Output of a DFT surrogate

With ML-r²SCAN, we obtain for double perovskite NaSm2IrO6 a mean electron effective mass of 10.3 electron masses.
With ML-r2SCAN+rVV10, we obtain for Cs2OsI2Cl4 in I4/mmm, tetragonal a mean electron effective mass of 10.1 electron masses.
Calculations on Cs2NaAlSb2 in Ibam, orthorhombic with ML-r2SCAN+rVV10 yield a mean electron effective mass of 0.60 electron masses.
With ML-r²SCAN, we obtain for Ba2O(WO4) in Amm2, orthorhombic a mean electron effective mass of 1.50 electron masses.
With ML-r²SCAN, we obtain for BaTaO2N in Cc a mean electron effective mass of 0.62 electron masses.
With ML-r²SCAN, we obtain for KZn2(BO3)Br2 in R32, rhombohedral a mean electron effective mass of 0.45 electron masses.
Calculations on La4Zn3O9 in P21/c with ML-r²SCAN yield a mean electron effective mass of 0.55 electron masses.
Calculations on C8H11NO2Se in P-1, triclinic with ML-r2SCAN+rVV10 yield a mean electron effective mass of 4.2 electron masses.
Calculations on Na5Li2LaCeV3F22 in P21 with ML-r2SCAN+U yield a mean electron effective mass of 43 electron masses.
With ML-r²SCAN, we obtain for LiC2HO4·H2O in P1, triclinic a mean electron effective mass of 4.9 electron masses.
Calculations on Na2Lu(CO3)(PO4) in P21/m, monoclinic with ML-r²SCAN yield a mean electron effective mass of 0.59 electron masses.
Calculations on Ga3AlN4 in Pm, monoclinic with ML-r²SCAN yield a mean electron effective mass of 0.221 electron masses.
Calculations on C32H34Cl4O10 in P-1, triclinic with ML-r2SCAN+rVV10 yield a mean electron effective mass of 9.5 electron masses.
With ML-r²SCAN, we obtain for MgSO3 in Pnma, orthorhombic a mean electron effective mass of 1.81 electron masses.
Calculations on BaLi2Si4Te4S3 in P21/c, monoclinic with ML-r²SCAN yield a mean electron effective mass of 0.79 electron masses.
Calculations on BeAl2Te4 in Amm2, orthorhombic with ML-r2SCAN+rVV10 yield a mean electron effective mass of 0.35 electron masses.
With ML-r2SCAN+rVV10, we obtain for SiTeS4 in C2/m, monoclinic a mean electron effective mass of 0.39 electron masses.
Calculations on Ba2CaIn2O6 in I4/mmm with ML-r²SCAN yield a mean electron effective mass of 0.37 electron masses.
Calculations on Re4Bi2Pb4C4O11 in Pmm2 with ML-r²SCAN yield a mean electron effective mass of 0.50 electron masses.
With ML-r²SCAN, we obtain for SrMg3TiN4 in I41/a, tetragonal a mean electron effective mass of 1.23 electron masses.
Calculations on CeGe7O16 in P1, triclinic with ML-r²SCAN yield a mean electron effective mass of 48 electron masses.
With ML-r2SCAN+rVV10, we obtain for C12H20N2O in P21 a mean electron effective mass of 5.5 electron masses.
Calculations on Ca3Sn3S7 in Pmmn, orthorhombic with ML-r2SCAN+rVV10 yield a mean electron effective mass of 0.45 electron masses.
Calculations on RaNb2O6 in Fd-3m, cubic with ML-r²SCAN yield a mean electron effective mass of 0.85 electron masses.
With ML-r2SCAN+rVV10, we obtain for Cs2PtI6 in Fm-3m, cubic a mean electron effective mass of 0.38 electron masses.
Calculations on Ra4Ca2Ta3Mo3O18 in P-1, triclinic with ML-r2SCAN+U yield a mean electron effective mass of 1.13 electron masses.
With ML-r2SCAN+rVV10, we obtain for Ag2In2GeS6 in I4/mmm, tetragonal a mean electron effective mass of 0.220 electron masses.
With ML-r2SCAN+rVV10, we obtain for C13H10IrO5Si in P-1 a mean electron effective mass of 7.1 electron masses.
With ML-r2SCAN+U, we obtain for BaYCr2O8 in C2, monoclinic a mean electron effective mass of 6.2 electron masses.
Calculations on Si2Sn6Ge3As12P2 in Pna21, orthorhombic with ML-r2SCAN+rVV10 yield a mean electron effective mass of 0.33 electron masses.
Calculations on K2CaNpSe4 in P2/m with ML-r2SCAN+rVV10 yield a mean electron effective mass of 6.9 electron masses.
With ML-r²SCAN, we obtain for Rb2U3O8(BrO3)4 in P-1, triclinic a mean electron effective mass of 47 electron masses.